# Machine-learning estimates for possibly hypothetical materials

When C22H10Br4N2 in P-1 is calculated with ML-r2SCAN+rVV10 shifted to the HSE06 gap, the predicted onset above band gap is 0.062 eV.